Properties predicted by machine learning for possibly hypothetical materials (not simulated directly)

compound	functional	density [g/cm³]
amorphous Si58Ta28Al14 oxynitride with 17% N	an ML model of a learned potential	3.94
non-crystalline AlO0.965N0.357	an ML model of a learned potential	2.98
non-crystalline 26.4Ta2O5–38.9SiO2–12.5Sc2O3–22.2TiO2 (mol%)	an ML model of a learned potential	4.76
non-crystalline 53SiO2–43TiO2–4MgO (mol%)	an ML model of a learned potential	2.86